These calculated values have been blurred a little, so none is exact

compound & space group & system & functional & remark & result \\
\hline
wurtzite AlN & - & nearest-neighbor pair of a hydrogen atom at an interstitial site and calcium in place of one aluminum atom & approximate HSE06 & - & binding energy (positive if they attract) (Fermi level at the valence band's top) 0.52 eV \\
cubic BAs & F-43m & vacancy on the B sublattice adjacent to the C_As substitutional defect & approximate HSE06 & - & association energy for C_As(-1) + v_B(0) + h⁺ → C_As–v_B(0) 0.66 eV \\
rhombohedral LaAlO3 & - & N atom occupying an O site beside Mg substituting for Al & approximate HSE06 & Mg_Al–N_O(0) is lower with its parts further apart & binding energy of the neutral pair 1.49 eV \\
rutile SnO2 & - & N_O-H_i complex & approximate HSE06 & - & binding energy of the complex formed via N_O(0) + H_i(+1) → N_O–H_i(+1) 0.06 eV \\